Learned estimates of DFT results for materials that may not exist (not simulated directly):

When Ag3Li3Sc2F12 (Ia-3d) is calculated with ML-DFT (r2SCAN), the phonon free energy Fph(1000 K) is -311 meV per atom. We ran ML-DFT (r2SCAN) on Bi2B5Sb4O15F3 (P-1) and found that its phonon free energy Fph(1000 K) is -199 meV per atom. When Ac2(CN2)S2 (C2/m) is calculated with ML-DFT (r2SCAN), the phonon free energy Fph(1000 K) is -290 meV per atom. We ran ML-r2SCAN+rVV10 on Ca2Sn2AsP3 (C2) and found that its phonon free energy Fph(1000 K) is -387 meV per atom. When AgFeO2 (P6_3/mmc) is calculated with ML-r2SCAN+U, the phonon free energy Fph(1000 K) is -264 meV per atom. When Na4Ga3Si3O12Br (P-43n) is calculated with ML-DFT (r2SCAN), the phonon free energy Fph(1000 K) is -214 meV per atom. We ran ML-DFT (r2SCAN) on BiIn3O6 (C2/m) and found that its phonon free energy Fph(1000 K) is -277 meV per atom. We ran ML-DFT (r2SCAN) on Nb2SbC (P6_3/mmc) and found that its phonon free energy Fph(1000 K) is -304 meV per atom. We ran ML-DFT (r2SCAN) on VCoPa (F-43m) and found that its phonon free energy Fph(1000 K) is -418 meV per atom. When Sr2ScAlTe5 (Cmc2_1) is calculated with ML-DFT (r2SCAN), the phonon free energy Fph(1000 K) is -490 meV per atom. When C10H8CoN6O4S2 (P-1) is calculated with ML-r2SCAN+rVV10, the phonon free energy Fph(1000 K) is -13 meV per atom. We ran ML-DFT (r2SCAN) on Cr3In10Re2O20 (P-1) and found that its phonon free energy Fph(1000 K) is -247 meV per atom.